Estimates for ideal, clean interfaces

Task: estimate the ML-predicted r²SCAN+rVV10 result for Fm-3m Ag(100) on I4/mmm Cs2HgO2(001) (remark: this method failed a lab check: work of separation).
Answer: interfacial work of separation 0.36 J/m2

Task: estimate the ML-predicted r²SCAN+rVV10 result for hexagonal NbN(10-12)/cubic LaS(100).
Answer: interfacial work of separation 2.72 J/m2